# Learned estimates of DFT results for known or invented materials (not simulated directly)

Zn (I41/amd), dilute solid solution of cobalt
functional: ML-r2SCAN
impurity solution energy relative to its pure element: 0.42 eV

Sb (R-3m), dilute solid solution of scandium
functional: ML-r2SCAN+rVV10
impurity solution energy relative to its pure element: -0.68 eV